# Learned estimates of DFT results for possibly hypothetical materials

VSi-terminated V3Si(001)/Pd(001) interface by ML-r2SCAN+rVV10 (remark: this method failed a lab check) -> ideal work of separation 5.01 J m⁻²
Pt3Sn(111) on Li2CO3(001) (zabuyelite structure) by ML-r2SCAN+rVV10 (remark: this method failed a lab check) -> ideal work of separation 0.48 J m⁻²
Sc(0001) on Sr-ended SrZrO3(101) (orthorhombic perovskite structure) by ML-r2SCAN+rVV10 (remark: this method failed a lab check) -> ideal work of separation 1.51 J m⁻²
CaWO4(112)/K(110) interface by ML-r2SCAN+rVV10 (remark: this method failed a lab check) -> ideal work of separation 0.53 J m⁻²
C-terminated MoC(0001)/La(111) interface by ML-r2SCAN+rVV10 (remark: this method failed a lab check) -> ideal work of separation 4.96 J m⁻²
Li(110) on Si-ended La2SiO5(010) (X1 oxyorthosilicate structure) by ML-r2SCAN+rVV10 (remark: this method failed a lab check) -> ideal work of separation 0.96 J m⁻²
Ta3N5(011)/Ru(0001) interface by ML-r2SCAN+rVV10 (remark: this method failed a lab check) -> ideal work of separation 2.24 J m⁻²
Zn(0001) on La2SiO5(100) (X1 oxyorthosilicate structure) by ML-r2SCAN+rVV10 (remark: this method failed a lab check) -> ideal work of separation 0.84 J m⁻²
Mo2N(001)/Cd(0001) interface by ML-r2SCAN+rVV10 (remark: this method failed a lab check) -> ideal work of separation 1.86 J m⁻²
ReB2(10−10)/Ni(001) interface by ML-r2SCAN+rVV10 (remark: this method failed a lab check) -> ideal work of separation 5.11 J m⁻²
B-terminated ReB2(0001)/Cr(110) interface by ML-r2SCAN+rVV10 (remark: this method failed a lab check) -> ideal work of separation 4.34 J m⁻²
Ni(111) on BaO(110) (rock salt structure) by ML-r2SCAN+rVV10 (remark: this method failed a lab check) -> ideal work of separation 1.30 J m⁻²
V2O5(001)/Na(110) interface by ML-r2SCAN+rVV10 (remark: this method failed a lab check) -> ideal work of separation 2.35 J m⁻²
Hf(0001) on LaInO3(001) (orthorhombic perovskite structure) by ML-r2SCAN+rVV10 (remark: this method failed a lab check) -> ideal work of separation 3.69 J m⁻²
NiAl(110) on LaScO3(010) (orthorhombic perovskite structure) by ML-r2SCAN+rVV10 (remark: this method failed a lab check) -> ideal work of separation 1.48 J m⁻²
Li3PO4(110)/Au(001) interface by ML-r2SCAN+rVV10 (remark: this method failed a lab check) -> ideal work of separation 0.50 J m⁻²
LiF(110)/Sn(100) interface by ML-r2SCAN+rVV10 (remark: this method failed a lab check) -> ideal work of separation 0.34 J m⁻²
Cd(0001) on BaSO4(100) (baryte structure) by ML-r2SCAN+rVV10 (remark: this method failed a lab check) -> ideal work of separation 0.34 J m⁻²
Ta-terminated TaB2(0001)/W(110) interface by ML-r2SCAN+rVV10 (remark: this method failed a lab check) -> ideal work of separation 6.21 J m⁻²
CuAlO2(01−12)/Ga(010) interface by ML-r2SCAN+rVV10 (remark: this method failed a lab check) -> ideal work of separation 0.90 J m⁻²
NiAl(110) on BeO(11−20) (wurtzite structure) by ML-r2SCAN+rVV10 (remark: this method failed a lab check) -> ideal work of separation 0.58 J m⁻²
B-terminated NbB2(0001)/Pd(111) interface by ML-r2SCAN+rVV10 (remark: this method failed a lab check) -> ideal work of separation 4.04 J m⁻²
VN(110)/TiN(001) interface by ML-r2SCAN+rVV10 (remark: this method failed a lab check) -> ideal work of separation 2.51 J m⁻²
CaO(110)/Na(110) interface by ML-r2SCAN+rVV10 (remark: this method failed a lab check) -> ideal work of separation 0.93 J m⁻²
YF3(010)/Ta(110) interface by ML-r2SCAN+rVV10 (remark: this method failed a lab check) -> ideal work of separation 0.66 J m⁻²
Ni(001) on BaO-ended BaSnO3(001) (cubic perovskite structure) by ML-r2SCAN+rVV10 (remark: this method failed a lab check) -> ideal work of separation 1.01 J m⁻²
HfN(110)/Tl(0001) interface by ML-r2SCAN+rVV10 (remark: this method failed a lab check) -> ideal work of separation 1.76 J m⁻²
Li2O(110)/Ru(0001) interface by ML-r2SCAN+rVV10 (remark: this method failed a lab check) -> ideal work of separation 1.26 J m⁻²
ZnTiO3(10−14)/TiN(001) interface by ML-r2SCAN+rVV10 (remark: this method failed a lab check) -> ideal work of separation 1.32 J m⁻²
Al-terminated Ti3AlC2(0001)/Y(0001) interface by ML-r2SCAN+rVV10 (remark: this method failed a lab check) -> ideal work of separation 2.67 J m⁻²
C-terminated W2C(110)/Pd(111) interface by ML-r2SCAN+rVV10 (remark: this method failed a lab check) -> ideal work of separation 3.54 J m⁻²